Formula, Symmetry, Method, Shear modulus [GPa]
V5FeB16Os6Rh4, P-3m1, ML-r2SCAN meta-GGA, 167